Machine-learning estimates, not calculations

| Crystal | Theory | Remark | Work of separation [J/m²] |
|---|---|---|---|
| Ta(110) on B-ended YB2(0001) (aluminium diboride structure) | estimated r2SCAN+rVV10 | this method has passed no lab check, and failed one on pairs that react | 6.91 |
| gold (100) (Fm$\bar{3}$m) on thorium (100) (Fm$\bar{3}$m) | estimated r2SCAN+rVV10 | - | 3.25 |